Rough figures, taken from calculations and perturbed at random.

Note that the approximate HSE06+SOC valence band lineup (GaSb measured from In0.25Ga0.75As0.375Sb0.625) for the GaSb/In0.25Ga0.75As0.375Sb0.625 heterojunction on a (110) GaSb substrate is 0.22 eV.
System: a defect pair of C-site P and Si-site vanadium in 4H-silicon carbide; functional: approximate HSE06; trap depth E_c − E_t (2+/+): 2.9 eV.
The highest solute-jump saddle-point energy E_sp for diffusion of the Fe_Al-V_Al complex in wurtzite aluminum nitride (q=-3, unpaired electrons: 5), according to approximate HSE06, is 1.14 eV.
Estimated electron injection barrier shift for the C-for-Si substitution in layer 1 of a-Ti0.50Si0.50/Si interface sample 3 (site 3, NN: 4 Ti + 3 Si) (approximate r²SCAN (VASP, relaxed)): 0.0 eV.
